| crystal | symmetry | case | functional | energy to exchange two nearby atoms [eV] |
|---|---|---|---|---|
| monoclinic Ca2O6PtRu | C2/m, no. 12 | Pt and Ru on each other's sites, charge: 0 | ML-r2SCAN meta-GGA | 0.17 |
| tetragonal La14MgSr | P4/mmm, no. 123 | Sr and Mg on each other's sites, charge: 0 | ML-r2SCAN meta-GGA | 0.15 |
| cubic As6Mg4N12S | I-43m, no. 217 | N and S on each other's sites, charge: 0 | ML-r2SCAN meta-GGA | 4.21 |
| orthorhombic Ge2NiZr | Pbam, no. 55 | Zr and Ni on each other's sites, charge: 0 | ML-r2SCAN meta-GGA | 2.64 |
| tetragonal Hf3Pt12Zn | P4/mmm, no. 123 | Hf and Pt on each other's sites, charge: 0 | ML-r2SCAN meta-GGA | 2.32 |
| orthorhombic Cr2HgSSe3 | Imm2, no. 44 | Hg and Cr on each other's sites, charge: 0 | ML-r2SCAN+rVV10 | 1.91 |
| CaPtF6 | R-3 | Ca and Pt on each other's sites, charge: 0 | ML-r2SCAN meta-GGA | 3.69 |
| LiPaSb2O8 | R32 | Li and Pa on each other's sites, charge: 0 | ML-r2SCAN meta-GGA | 2.92 |
| LaNiBi2 | Cmcm | Ni and Bi on each other's sites, charge: 0 | ML-r2SCAN meta-GGA | 2.43 |
| orthorhombic Ge3N4Na | Pbca, no. 61 | Na and N on each other's sites, charge: 0 | ML-r2SCAN meta-GGA | 4.79 |
| Ca3Sn2O7 | Cmc21 | Ca and Sn on each other's sites, charge: 0 | ML-r2SCAN meta-GGA | 2.07 |
| Ti2Ge3Si | C2221 | Ge and Si on each other's sites, charge: 0 | ML-r2SCAN meta-GGA | -0.04 |
| AlB2 | P6/mmm | B and Al on each other's sites, charge: 0 | ML-r2SCAN meta-GGA | 4.53 |
| orthorhombic Pt3Si5Y2 | Ibam, no. 72 | Si and Pt on each other's sites, charge: 0 | ML-r2SCAN meta-GGA | 1.22 |
| YNi2Zn2 | I4/mmm | Ni and Y on each other's sites, charge: 0 | ML-r2SCAN meta-GGA | 3.48 |
| monoclinic S6Sc2SrTi | P2_1/c, no. 14 | Sc and Sr on each other's sites, charge: 0 | ML-r2SCAN meta-GGA | 1.44 |